Machine-learning estimates, not calculations

| Compound | Functional | Remark | Result |
|---|---|---|---|
| P-1 HfZrO4(001) [baddeleyite (001)] on I41/a CaMoO4(001) | surrogate r2SCAN+rVV10 | - | separation work 2.27 J m-2 |
| LiPb(11-20) (R-3m)/Pd2Si(10-10) (P-62m) | surrogate r2SCAN+rVV10 | - | separation work 1.83 J m-2 |
| Na(110)/PtSi(210) interface | surrogate r2SCAN+rVV10 | this method has passed no lab check, and failed one on pairs that react | ideal work of separation (W_sep) 1.66 J m-2 |
| Pnma Sr2Ge(100) on R-3c ScBO3(10-11) | surrogate r2SCAN+rVV10 | - | separation work 1 J m-2 |
| P6422 TaSi2(0001) on P-3m1 HfS2(0001) | surrogate r2SCAN+rVV10 | this method failed a lab check: work of separation | separation work 0.74 J m-2 |
| TiB2(10-11) (P6/mmm)/Ta3AlC2(0001) (P63/mmc) | surrogate r2SCAN+rVV10 | - | separation work 4.82 J m-2 |
| P4/mbm V3B2(100) on Fm-3m Rh(110) | surrogate r2SCAN+rVV10 | - | separation work 6.2 J m-2 |
| Fm-3m Cu(100) on I4/mmm Sr4As2O(001) | surrogate r2SCAN+rVV10 | this method failed a lab check: work of separation | separation work 1.24 J m-2 |